ML estimates for possibly hypothetical materials.

Task: estimate the ML-r2SCAN+rVV10 result for C3H5SnF3N2 (space group C2/c, No. 15).
Answer: hole mass 2.7 m_e

Q: What does ML-DFT-r2SCAN give for MgNiP2(111) surface (space group P4/mmm, No. 123)?
A: The surface energy is 0.5 J/m2.

Q: What does ML-r2SCAN with HSE06's shift give for amorphous Ta61Ca22Zr17 oxide (remark: a learned potential made the glass; this method failed a lab check)?
A: The estimated Tauc gap is 4.9 eV.

Q: What does ML-DFT-HSE06 give for a vacancy on the O sublattice in bixbyite-type Pm2O3 (remark: further charges may be stable; 4f levels left out)?
A: The transition level above valence band (0/-1) is 5.0 eV.

Q: What does ML-r2SCAN+rVV10 with HSE06 band edges give for the LiZnN (110) (F-43m)/NbRuSb (110) (F-43m) heterointerface?
A: The valence offset (film less substrate) is -1.0 eV.

Task: estimate the ML-DFT-HSE06 result for CsDyZnSe3 (space group Cmcm) (remark: 4f levels left out).
Answer: estimated band gap 3.1 eV

Task: estimate the ML-r2SCAN+rVV10 result for CsKSb (space group P63/mmc).
Answer: bulk modulus 16 GPa

Task: estimate the ML-r2SCAN+rVV10 with HSE06 band edges result for the Na3P (0001) (P63/mmc)/LaBO3 (011) (Pnma) heterointerface.
Answer: valence offset (film less substrate) 3.5 eV